ML estimates for known or invented materials (not calculations)

| Compound | Symmetry | Functional | Largest shear component of the piezoelectric strain tensor [pC/N] |
|---|---|---|---|
| Sc$_{8}$Sn$_{2}$PdPt$_{4}$S$_{21}$ | No. 75 | ML-DFT (r2SCAN) | 7.8 |
| TlPSeS3 | P1 | ML-r2SCAN+rVV10 and r2SCAN | 36 |
| Zn$_{3}$Ti$_{2}$O$_{7}$ (zinc titanium oxide) | No. 36 | ML-DFT (r2SCAN) | 59 |
| Li$_{2}$MgSnS$_{4}$ (lithium magnesium tin sulfide) | No. 121 | ML-DFT (r2SCAN) | 12.0 |
| ordered Al$_{0.75}$Ga$_{0.25}$Sb$_{0.2}$As$_{0.8}$ | No. 161 | ML-r2SCAN+rVV10 and r2SCAN | 1.90 |
| Ge$_{3}$CuMn$_{2}$O$_{8}$ | No. 99 | ML-r2SCAN+U and HSE06 | 5.9 |
| Cu$_{3}$NbTe$_{2}$S$_{2}$ | No. 35 | ML-DFT (r2SCAN) | 6.1 |
| ordered Sr$_{1.5}$Ca$_{0.5}$TiO$_{4}$ | No. 4 | ML-r2SCAN+U and HSE06 | 15.0 |
| Cd5Te4Se | R3m | ML-r2SCAN+rVV10 and r2SCAN | 5.1 |
| ordered Na$_{0.5}$Li$_{0.5}$GaSiO$_{4}$ | No. 36 | ML-DFT (r2SCAN) | 7.6 |
| Ag$_{2}$HgSiTe$_{4}$ | No. 82 | ML-r2SCAN+rVV10 and r2SCAN | 16.3 |
| KCeSiTe$_{4}$ | No. 4 | ML-r2SCAN+rVV10 and HSE06 | 19.1 |